Crystal & Symmetry & Theory & Remark & Result \\
\hline
SrBa3Y2Sb2O12 & P1 & ML-HSE06 & - & estimated E_g 5.73 eV \\
RhHf4S8 & C2/m & ML-r²SCAN & - & estimated E_g 0.00 eV \\
Ca2Rh4VAs3 & P-4m2 & ML-r²SCAN & - & unscreened plasma frequency 2.00 eV \\
fcc Pt(111)/rhombohedral RbLaO2(10-14) stack, coincidence cell 2 & - & ML-r2SCAN+rVV10 & this method failed a lab check & interface separation energy 1.23 J/m2 \\